Rough figures, taken from calculations and perturbed at random

Task: estimate the approximate r2SCAN result for He on interstitial sites [0] in zircon, ZrSiO4.
Answer: rate-limiting migration barrier (along [0 0 1]) 0.39 eV

Q: What does approximate HSE06 give for Se occupying one Si site and the Au_Si substitutional defect side by side in silicon?
A: The 0/-1 charge-state transition energy above the VBM is 1.08 eV.